Crystal; Symmetry; Case; Theory; Remark; Result
Ag2BeSnTe3S; Cm; (001) surface; ML-DFT-r2SCAN; -; γ_surf 0.3 J m⁻²
Mo; -; isolated Ag impurity; ML-DFT-r2SCAN; -; solution energy referenced to the solute's elemental chemical potential 2.0 eV
amorphous CoNbTa (atomic ratio Co:Nb:Ta = 52:38:10); -; -; ML-DFT-r2SCAN; a learned potential made the glass; formation energy relative to the pure elements 0.1 eV per atom
tetragonal CoMn3As2; P-4m2, no. 115; -; ML-DFT-r2SCAN; -; shear modulus μ 47 GPa
monolayer GaSe/Ta(110) interface; -; -; ML-r2SCAN+rVV10 with HSE06 band edges; this method failed a lab check; Schottky barrier to the conduction band 1.6 eV
tetragonal AlPd5Sb; P4/mmm, no. 123; -; ML-DFT-r2SCAN; -; predicted bandgap energy 0.0 eV
ZnS; F-43m; P on S's site; ML-DFT-HSE06; further charges may be stable; (+/0) CTL above the VBM 0.4 eV
monoclinic Ti4HfN; C2/c, no. 15; (11-3) face; ML-DFT-r2SCAN; -; work function Φ 3.5 eV
tetragonal Hg3Pd2; P4/nmm, no. 129; -; ML-r2SCAN+rVV10; -; predicted bandgap energy 0.0 eV
amorphous AsTeSe (atomic ratio As:Te:Se = 32:57:11); -; -; an ML model of a learned potential; -; ρ_mass 5.3 g/cm^3
trigonal SnYTlBr6; P-31c, no. 163; -; ML-r2SCAN+rVV10; -; B_0 17 GPa
HoNO4; P-1; at 300 K; ML-DFT-r2SCAN; -; k_L (no isotope scattering) 2.6 W/mK
tetragonal Ir2Na3; P4_2/mnm, no. 136; -; ML-DFT-r2SCAN; -; bulk resistivity at room temperature 19 uOhm cm
rhombohedral IrY3O6; R-3, no. 148; iridium-site promethium; an ML model of the study of a defect (r2SCAN, against HSE06's band edges, with one trapped carrier's self-interaction removed); further charges may be stable; defect formation energy E_f (E_F at midgap, most favorable chemical potentials) 0.0 eV
amorphous Ti74Hf26 oxide; -; -; ML-r2SCAN+rVV10; a learned potential made the glass; mass density ρ_m 5.5 g/cm^3
amorphous SnTeSe (atomic ratio Sn:Te:Se = 23:17:60); -; -; ML-r2SCAN with HSE06's shift; "a learned potential made the glass; this method failed a lab check"; predicted optical band gap E_g from the Tauc plot 1.0 eV
orthorhombic Al2Y3Si2; Cmcm, no. 63; (023) face; ML-RPBE; -; RPBE-calculated hydrogen adsorption energy ΔE_H* -0.6 eV
NaNiSi2O6; C2/c; -; ML-r2SCAN+U; -; average electron effective mass 4 m₀
hexagonal NbLiTe2; P6_3/mmc, no. 194; -; ML-DFT-HSE06; -; high-frequency dielectric constant 14
NaTbHgSe3; Cmcm; -; ML-r2SCAN+rVV10 and PBEsol; -; static relative permittivity 18
amorphous Si55Li26Ca12Ti7 oxide; -; -; ML-r2SCAN with HSE06's shift; "a learned potential made the glass; this method failed a lab check"; predicted optical band gap E_g from the Tauc plot 4.8 eV
Ga/3C-SiC(110) interface; -; -; ML-DFT-r2SCAN; -; interface energy 1.9 J m⁻²
Cu2ZnSiO4; I-42m; Si vacancy, in the growth that favours it most; ML-r2SCAN with HSE06 band edges; further charges may be stable; defect formation enthalpy with the Fermi energy at midgap 4.0 eV
monoclinic CdTl2Sc2GeTe5Se; C2/m, no. 12; -; ML-DFT-HSE06; -; predicted bandgap energy 0.9 eV
monoclinic Ti7TeO16; Cm, no. 8; -; ML-DFT-HSE06; -; high-frequency dielectric constant 5.3
LiGdOSe; P4/nmm; -; ML-DFT-r2SCAN; without LO-TO splitting; ω_max(Γ) 544 cm-1
Sr2YGaGe2; P213; -; ML-PBEsol with spin–orbit coupling; -; bulk resistivity at room temperature 136 uOhm cm
InCo3O; P4/nmm; (001) surface; ML-DFT-r2SCAN; -; work function Φ 4.7 eV
VPd3/Si(111) interface; -; -; ML-r2SCAN with HSE06 band edges; this method failed a lab check; Schottky barrier to the conduction band 0.6 eV
amorphous Al94Mg6 oxide; -; -; ML-r2SCAN+rVV10; a learned potential made the glass; mass density ρ_m 3.1 g/cm^3
Na3As(10-10) [P6_3/mmc] covered by MnPt(001) [P4/mmm], lattice match 3; -; -; ML-r2SCAN+rVV10 with HSE06 band edges; this method failed a lab check; Schottky barrier to the conduction band -0.2 eV
monoclinic Li6I3Cl2; P2_1/c, no. 14; temperature: 300; ML-DFT-r2SCAN; -; mean κ_lat at 300 K with no phonon–isotope scattering (r2SCAN phonon BTE) 0.7 W/mK